cubic germanium(111) covered by orthorhombic germanium selenide (100) / ML-r2SCAN+rVV10 with HSE06 band edges / valence offset (film less substrate): -0.7 eV
M'-type gadolinium tantalate (11-1) covered by tetragonal calcium hydride chloride (001) / ML-r2SCAN+rVV10 with HSE06 band edges (remark: 4f levels left out) / valence offset (film less substrate): 1.0 eV
R-3m GaGeTe(0001) on Fm-3m Rb2TeCl6(111), fit 2 / ML-r2SCAN+rVV10 with HSE06 band edges / valence offset (film less substrate): 2.0 eV
orthorhombic inverse perovskite Sr3SiO(100) covered by monoclinic titanium trisulfide (001) / ML-r2SCAN+rVV10 with HSE06 band edges / valence offset (film less substrate): -0.7 eV
6H silicon carbide (0001)A covered by wurtz-stannite Cu2MgSiSe4(010), coincidence cell 2 / ML-r2SCAN+rVV10 with HSE06 band edges / valence offset (film less substrate): 0.7 eV
R3m MoS2(0001) on F-43m BP(110) / ML-r2SCAN+rVV10 with HSE06 band edges / valence offset (film less substrate): 0.3 eV
F-43m AgI(110) on P-3m1 SnS2(0001) / ML-r2SCAN+rVV10 with HSE06 band edges / valence offset (film less substrate): 1.3 eV
Pcca BiGaO3(001) on P63/mmc MoS2(0001) / ML-r2SCAN+rVV10 with HSE06 band edges / valence offset (film less substrate): -1.4 eV
Fm-3m K2Te(110) on Pbcm PbO(100) / ML-r2SCAN+rVV10 with HSE06 band edges / valence offset (film less substrate): 0.8 eV
cubic cesium auride (100) covered by cubic lithium chloride (100) / ML-r2SCAN+rVV10 with HSE06 band edges / valence offset (film less substrate): -3.3 eV
tetragonal copper indium sulfide (110) covered by cubic magnesium sulfide (100) / ML-r2SCAN+rVV10 with HSE06 band edges / valence offset (film less substrate): -1.3 eV
hexagonal perovskite Ba5Nb4O15(0001) covered by tetragonal Ca4As2O(001) / ML-r2SCAN+rVV10 with HSE06 band edges / valence offset (film less substrate): 3.6 eV
trigonal tellurium(10-10) covered by monoclinic tantalum oxynitride (100) / ML-r2SCAN+rVV10 with HSE06 band edges / valence offset (film less substrate): -2.6 eV
F-43m AlP(111)B on P63/mmc WS2(0001), fit 2 / ML-r2SCAN+rVV10 with HSE06 band edges / valence offset (film less substrate): 0.2 eV
R-3c AlF3(01-12) on P2/c InNbO4(110) / ML-r2SCAN+rVV10 with HSE06 band edges / valence offset (film less substrate): -3.1 eV
bixbyite holmium oxide (100) covered by orthorhombic GeAsSe(001) / ML-r2SCAN+rVV10 with HSE06 band edges (remark: 4f levels left out) / valence offset (film less substrate): 1.5 eV